Values estimated by a neural network for known or invented materials (not simulated directly)

ML-DFT-r2SCAN run on tetragonal HgTaO3(100) slab in I4122 finished: surface energy = 0.74 J/m2
ML-DFT-r2SCAN run on hexagonal Co3InSn2 in P-6m2 finished: shear modulus = 59 GPa
ML-r2SCAN+rVV10 with HSE06 band edges run on cubic HfO2(110)/orthorhombic perovskite NaMgF3(101) stack finished: valence offset (film less substrate) = 3.28 eV
ML-DFT-HSE06 run on tetragonal Ag2CdO4 in I41/a, oxygen-site carbon (remark: further charges may be stable) finished: transition level above valence band (0/-1) = 2.02 eV
ML-DFT-r2SCAN run on monoclinic Ti4NbMn(110) slab in C2/m finished: adsorption energy of CH3 by r2SCAN = -0.43 eV
ML-r2SCAN+rVV10 run on orthorhombic C9H10N2 in Fmmm, temp. 300 K finished: isotopically pure lattice thermal conductivity = 2.32 W/(m K)
ML-r2SCAN+rVV10 run on CuP5 in Pmc21 finished: hole mass = 0.71 m_e
ML-r2SCAN+rVV10 with HSE06 band edges run on trigonal La2O3(0001)/hexagonal K3P(0001) stack finished: valence offset (film less substrate) = -3.46 eV
ML-r2SCAN+rVV10 with HSE06 band edges run on hexagonal GaS in P63/mmc, sulfur-site cobalt, defect formation energy minimized over growth conditions (remark: further charges may be stable) finished: formation energy with Fermi level in mid gap = 2.29 eV
ML-r2SCAN+rVV10 run on In5O2 in C2/c finished: shear modulus = 15.9 GPa
ML-DFT-r2SCAN run on SiO2/crystalline Pt interface (remark: a learned potential made the glass) finished: unrelaxed work of separation = 0.39 J/m²
ML-DFT-r2SCAN run on HfNiAl in P-62m finished: estimated band gap = 0.00 eV
an ML model of a dielectric-dependent hybrid + spin-orbit coupling run on interface of β-AlInxGa1−xO3 (x = 0.25) with β-(AlxIn1−x)2O3 (x = 0.75), coherently strained to (010)-oriented β-Al0.75In0.25GaO3 (remark: this method failed a lab check) finished: electron barrier from the first layer into the second = 0.19 eV
ML-DFT-r2SCAN run on SrHgSn2S4 in P-1 finished: electronic permittivity = 8.1
ML-r2SCAN+rVV10 run on hexagonal YSi2(10-10) deposited on fcc Cu(100), fit 4 (remark: this method failed a lab check) finished: work of separation = 2.87 J/m²
ML-DFT-HSE06 run on triclinic C11F12N4O3S in P-1 finished: estimated band gap = 3.26 eV
ML-DFT-HSE06 run on triclinic ZnTaO3F in P-1, tantalum-site tungsten (remark: further charges may be stable) finished: transition level above valence band (0/-1) = 4.93 eV
ML-DFT-r2SCAN run on amorphous Co66Nb34 (remark: a learned potential made the glass; the modulus is about 15% above a fully relaxed glass's) finished: Young's modulus = 151 GPa
ML-DFT-r2SCAN run on orthorhombic LiHO4(001) slab in Pnma finished: ionization energy = 6.19 eV
ML-r2SCAN+rVV10 run on triclinic PbCdSe2 in P-1 finished: shear modulus = 16.5 GPa
ML-DFT-r2SCAN run on LaSn3/Ge(110) Schottky contact finished: interface energy = 0.33 J/m²
ML-DFT-r2SCAN run on MgAg/InAlP2(001) Schottky contact finished: interface energy = 0.29 J/m²
ML-HSE06 + spin-orbit coupling run on interface of Si1−xGex (x = 0.25) with Sn, coherently strained to (001)-oriented Zn0.125Cd0.875Se (remark: this method failed a lab check) finished: electron barrier from the first layer into the second = 0.65 eV
ML-r2SCAN+rVV10 run on Cd2TaN3 in Cmc21, (100) surface finished: ionization energy = 5.29 eV